Machine-learning estimates, not calculations

Compound; Symmetry; System; Theory; Remark; Result
monoclinic Ga2O3; -; fluorine interstitial neighboring the chromium interstitial; ML-predicted HSE06 hybrid DFT; shallow levels aren't counted; transition level below conduction band (0/-1) 0.02 eV
sinoite (Si2N2O); -; chromium interstitial neighboring the chromium interstitial; ML-predicted HSE06 hybrid DFT; shallow levels aren't counted; transition level below conduction band (+2/+1) 4.18 eV
ferroelectric orthorhombic HfO2; -; chromium interstitial neighboring beryllium incorporated on the hafnium sublattice; ML-estimated HSE06 hybrid DFT; shallow levels aren't counted; transition level below conduction band (-2/-3) 0.56 eV
AlAs; -; aluminum-site vacancy neighboring bromine incorporated on the arsenic sublattice; surrogate HSE06 hybrid DFT; shallow levels aren't counted; transition level below conduction band (+1/0) 1.58 eV
zircon-type ZrSiO4; -; scandium incorporated on the silicon sublattice neighboring boron incorporated on the zirconium sublattice; estimated HSE06 hybrid DFT; shallow levels aren't counted; transition level below conduction band (0/-1) 5.17 eV
monoclinic ordered Hf0.5Zr0.5O2; Pc, #7; tantalum incorporated on the hafnium sublattice neighboring silver incorporated on the hafnium sublattice, ordered alloy; estimated HSE06 hybrid DFT; shallow levels aren't counted; transition level below conduction band (0/-1) 4.2 eV
ZnO; -; beryllium incorporated on the zinc sublattice neighboring arsenic incorporated on the oxygen sublattice; ML-HSE06 hybrid DFT; shallow levels aren't counted; transition level below conduction band (+1/0) 1.45 eV
alpha-quartz GeO2; P3121, #152; nickel interstitial neighboring silver incorporated on the germanium sublattice; ML-estimated HSE06 hybrid DFT; shallow levels aren't counted; transition level below conduction band (-1/-2) 1.8 eV
monoclinic ZrO2; -; niobium incorporated on the zirconium sublattice neighboring barium incorporated on the zirconium sublattice; ML-estimated HSE06 hybrid DFT; shallow levels aren't counted; transition level below conduction band (-1/-2) 0.98 eV
GaN; -; beryllium interstitial neighboring antimony incorporated on the gallium sublattice; ML-predicted HSE06 hybrid DFT; shallow levels aren't counted; transition level below conduction band (+4/+2) 0.8 eV
sapphire (Al2O3); -; copper incorporated on the aluminum sublattice neighboring chlorine incorporated on the oxygen sublattice; surrogate HSE06 hybrid DFT; shallow levels aren't counted; transition level below conduction band (+2/+1) 7.83 eV
MgO; -; hydrogen interstitial neighboring zinc incorporated on the magnesium sublattice; ML-estimated HSE06 hybrid DFT; shallow levels aren't counted; transition level below conduction band (+2/+1) 6.2 eV